Approximate values from a learned model for real and hypothetical materials.

junction between La₀.₅Y₀.₅Al₀.₂₅In₀.₇₅O₃ and Ba₀.₅Pb₀.₅SnO₃ (substrate: LaAl₀.₂₅Sc₀.₇₅O₃(001)) by an ML model of a dielectric-dependent hybrid + SOC (remark: this method failed a lab check) => electron barrier from the first layer into the second -2.13 eV
Zr(FSiO3)2 (space group P-3m1) by ML-HSE => estimated band gap 5.52 eV
monoclinic YWN₃ (space group C2/c), Mg_{Y} defect by ML-r²SCAN with HSE06 band edges (remark: further charges may be stable) => transition level above valence band (+1/0) 0.31 eV
tetragonal dibarium titanate (space group I4/mmm) by ML-r²SCAN0 => electronic permittivity 4.24